ML-r2SCAN+rVV10 with HSE06 band edges gives the P4/mmm MnIr (110)/Amm2 BaTiO₃ (100) contact (remark: this method failed a lab check) an electron Schottky barrier of 0.48 eV. ML-r2SCAN+rVV10 with HSE06 band edges gives Im-3m Cs(111) on Pm-3m BaZrO3(100) (remark: this method failed a lab check) an electron Schottky barrier of 0.08 eV. ML-r2SCAN+rVV10 with HSE06 band edges predicts that Pm-3m TiTc(100) on I41/a CaWO4(001) (remark: this method failed a lab check) has an electron Schottky barrier of 0.91 eV. ML-r2SCAN+rVV10 with HSE06 band edges predicts that the Im-3m Mo (111)/Fm-3m K₂Pt (111) contact (remark: this method failed a lab check) has an electron Schottky barrier of -0.11 eV. ML-r2SCAN+rVV10 with HSE06 band edges gives the I4₁md TaAs (101)/Pnma YF₃ (101) contact (remark: this method failed a lab check) an electron Schottky barrier of 3.39 eV. ML-r2SCAN+rVV10 with HSE06 band edges predicts that the Fm-3m CoSi₂ (111)/C2/c CaAl₄O₇ (110) contact, lattice match 2 (remark: this method failed a lab check) has an electron Schottky barrier of 1.85 eV. ML-r2SCAN+rVV10 with HSE06 band edges gives the Fm-3m YSb (100)/Pbca PdSe₂ (001) contact (remark: this method failed a lab check) an electron Schottky barrier of 0.20 eV. ML-r2SCAN+rVV10 with HSE06 band edges gives the P-6m2 MoP (10-11)/Fddd Y₂Se₃ (001) contact (remark: this method failed a lab check) an electron Schottky barrier of 0.39 eV.